Cu3NbTe4 in P-43m, no. 215, point defect W_{Nb}
functional: ML-HSE06 hybrid DFT
remark: further charges may be stable
transition level above valence band (+1/0): 1.06 eV